Surrogate-model predictions

| crystal | space group | system | theory | result |
|---|---|---|---|---|
| bixbyite In2O3 | - | Cr_i–In_i center | ML-estimated HSE06 | pair binding energy (neutral defects, energy cost of separating the pair) 0.91 eV |
| Si-I | - | Cl_Si–O_i center | ML-predicted HSE06 | pair binding energy (Cl_Si (q = 0) + O_i (q = 0) ⇌ (Cl_Si–O_i) (q = 0), energy cost of separating the pair) 0.81 eV |
| monoclinic ZrO2 | P2_1/c, No. 14 | Zn_Zr–Li_i center | surrogate HSE06 | pair binding energy (Fermi energy at mid-gap, energy cost of separating the pair) 1.23 eV |
| 4H-SiC | P6_3mc, No. 186 | Cl_Si–C_i center | estimated HSE06 | pair binding energy (neutral defects, energy cost of separating the pair) 4.19 eV |
| alpha-BeO | - | C_Be–Fe_i center | ML-estimated HSE06 | pair binding energy (C_Be (q = +2) + Fe_i (q = +2) ⇌ (C_Be–Fe_i) (q = +4), energy cost of separating the pair) -1.97 eV |
| hafnium oxide HfO2 | Pca2_1, No. 29 | Be_Hf–Fe_i center | surrogate HSE06 | pair binding energy (Be_Hf (q = -1) + Fe_i (q = +3) ⇌ (Be_Hf–Fe_i) (q = +2), energy cost of separating the pair) 3.07 eV |
| ordered Hf0.5Zr0.5O2 | Pc, No. 7 | Zn_Hf–Va_Hf center, chemically ordered alloy | surrogate HSE06 | pair binding energy (Fermi energy at mid-gap, energy cost of separating the pair) -0.77 eV |
| zinc-blende GaAs | - | sodium interstitial complexed with a vanadium interstitial | surrogate HSE06 | pair binding energy (Na_i (q = +1) + vanadium_i (q = 0) ⇌ (Na_i–vanadium_i) (q = +1), energy cost of separating the pair) 0.21 eV |
| α-quartz GeO2 | P3_121, No. 152 | As_O–C_O center | ML-estimated HSE06 | pair binding energy (Fermi energy at mid-gap, energy cost of separating the pair) 3.04 eV |
| C | Fd-3m, No. 227 | S_C–Li_i center | ML-predicted HSE06 | pair binding energy (neutral defects, energy cost of separating the pair) 2.78 eV |
| beta-Si3N4 | - | Al_Si–O_N center | ML-predicted HSE06 | pair binding energy (neutral defects, energy cost of separating the pair) 4.84 eV |
| 2H-MoS2 | P6_3/mmc, No. 194 | Cl_S–K_i center | ML-predicted HSE06 | pair binding energy (Cl_S (q = +1) + K_i (q = +1) ⇌ (Cl_S–K_i) (q = +2), energy cost of separating the pair) -0.35 eV |
| zinc-blende GaSb | F-43m, No. 216 | Be_Ga–Ca_Ga center | surrogate HSE06 | pair binding energy (Be_Ga (q = -1) + Ca_Ga (q = -1) ⇌ (Be_Ga–Ca_Ga) (q = -2), energy cost of separating the pair) -0.11 eV |
| cubic Sc2O3 | Ia-3 | Sb on Sc's site next to interstitial Cl | ML-predicted HSE06 | pair binding energy (Sb_Sc (q = +2) + Cl_i (q = +1) ⇌ (Sb_Sc–Cl_i) (q = +3), energy cost of separating the pair) -0.4 eV |
| β-Ga2O3 | C2/m | F on O's site next to O on Ga's site | ML-predicted HSE06 | pair binding energy (F_O (q = +1) + O_Ga (q = -2) ⇌ (F_O–O_Ga) (q = -1), energy cost of separating the pair) 2.23 eV |
| α-quartz SiO2 | P3_221, No. 154 | Na_i–Na_i center | ML-HSE06 | pair binding energy (Na_i (q = -1) + Na_i (q = +1) ⇌ (Na_i–Na_i) (q = 0), energy cost of separating the pair) 2.23 eV |